Approximate values: calculated results with some random noise added.

For a F–N defect pair (F(O)–N(O)) in anatase TiO2 (I4_1/amd, tetragonal) (remark: F_O–N_O(+6) has rearranged away from the named sites; F_O–N_O(+6) may not be converged), approximate DFT (r2SCAN) gives the (+6/0) level relative to the valence band maximum as about 1.51 eV.
For a F–vacancy defect pair (F(O)–V(O)) in quartz-type GeO2 (remark: F_O–v_O(+3) may not be converged), approximate DFT (r2SCAN) gives the metastable (+3/+2) level relative to the valence band maximum as 2.5 eV.
Note on P63/mmc Zr(0001) on P-6m2 WC(11-20): W_sep with approximate r2SCAN+rVV10 is 5.39 J/m2.
The approximate DFT (r2SCAN) prediction for the migration barrier in all three dimensions of Mn migration by the interstitial mechanism in GaAs (F-43m, zinc-blende, charge +2, unpaired electrons: 5) is 1.32 eV.
Using approximate hybrid DFT (HSE06), we find that the pair binding energy (neutral pair from neutral constituents, positive = bound) for a Nb–N defect pair (Nb(Hf)–N(i)) in baddeleyite-type HfO2 (remark: Nb_Hf–N_i can rearrange into a lower defect; N_i can rearrange into a lower defect) is 1.5 eV.
Note that the approximate HSE06 + spin-orbit coupling ΔE_c (ZnS0.25Te0.75 relative to Hg0.3125Cd0.6875S) for the junction between Cd0.6875Hg0.3125S and ZnTe0.75S0.25, pseudomorphic on InP(001) is 1.5 eV.
Note on Mg on Hf's site next to N on O's site in HfZrO4 (Pc, an ordered alloy) (remark: the host may rearrange around Mg_Hf–N_O(0); the host may rearrange around Mg_Hf(0)): pair binding energy (neutral pair from neutral constituents, positive = bound) with approximate hybrid DFT (HSE06) is 3.34 eV.
For germanium sitting on gallium or indium sites where the In0.5Ga0.5As layer meets the underlying InP(001) (1.43×10¹⁴ atoms/cm²), approximate DFT (r2SCAN) gives the energy on the In site in the first atomic layer of InP relative to the main interface site as 0.07 eV.
Result for the hydrogen interstitial defect at the interface formed by Si0.75Ge0.25 on the (001) face of silicon (1.69×10¹⁴ atoms/cm²) (remark: the alloy is an ordered stand-in), approximate hybrid DFT (HSE06) level, interfacial segregation energy (Si bulk reference): -0.04 eV.
What does approximate hybrid DFT (HSE06) give for the pair binding energy (neutral pair from neutral constituents, positive = bound) of an Y–H defect pair (Y(Zr)–H(i)) in zircon-type ZrSiO4? 6.12 eV.
With approximate r2SCAN+rVV10 with HSE06 band edges, the ΔE_c (PtTeSe relative to HfS2) for a PtTeSe/HfS2 van der Waals heterostructure is 0.80 eV.
